Estimates from a network trained on simulations:

When Hg in the Cu matrix (T = 550 K) is calculated with ML-r2SCAN meta-GGA, the intergranular segregation free energy is -0.53 eV.

When copper molybdate (CuMoO4) in Imma is calculated with ML-r2SCAN+rVV10, the estimated band gap Eg is 1.25 eV.

When I4/mcm CuAl2(110) on P4/nmm BaHCl(001) is calculated with ML-r2SCAN+rVV10 with HSE06 band edges (remark: this method failed a lab check), the electron barrier height is 1.73 eV.

We ran ML-HSE06 hybrid DFT on Y8Te7Mo2As3Pt in P3m1 and found that its estimated band gap Eg is 0.00 eV.

We ran ML-r2SCAN meta-GGA on SnPt2Lu (110) in Fm-3m and found that its E_surf is 0.99 J/m2.

When Sn5Lu2Li4S10 (011) in Pm is calculated with ML-r2SCAN+rVV10, the E_surf is 0.51 J/m2.

When the amorphous SiO2/HfO2 interface modified by an oxide layer of 50 at.% B and 50 at.% U on a cation basis is calculated with ML-r2SCAN meta-GGA (remark: a learned potential made the glass; this method failed a lab check; the HfO2 is largely crystalline), the Vth shift is -0.282 V.

When LiMnF4 in I41md is calculated with ML-r2SCAN+U, the effective mass of a hole (m*h) is 6.9 m₀.

When Pt(001) on Al2SiO5(101) is calculated with ML-r2SCAN+rVV10 with HSE06 band edges, the electron barrier height is 3.63 eV.

We ran ML-r2SCAN+rVV10 on Ag(001) on Pd2Si(10−11) (remark: this method failed a lab check) and found that its interface separation energy is 2.15 J/m2.

We ran ML-r2SCAN+rVV10 on 1L-ZrNCl in contact with TaS2 and found that its energy per unit area to separate the interface into unrelaxed slabs is 0.24 J/m2.

When non-crystalline Si0.44La0.39Sc0.17O1.72 is calculated with ML-HSE06 hybrid DFT (remark: a learned potential made the glass), the estimated bandgap energy with band tails included is 5.69 eV.

We ran ML-r2SCAN with HSE06 band edges on the HfRh3/CdSe(0001) metal-semiconductor junction (remark: this method failed a lab check) and found that its electron barrier height is -0.35 eV.

We ran ML-DFT (PBEsol) on PtAlO4 in R-3m and found that its formation enthalpy is -1.41 eV per atom.

When Tl2Po5 (11-1) in C2/m is calculated with ML-r2SCAN meta-GGA, the work function is 4.39 eV.

When a dilute N solute on Nb's site in Nb in P63/mmc is calculated with ML-r2SCAN+rVV10, the E_sol relative to the pure solute element is 1.37 eV.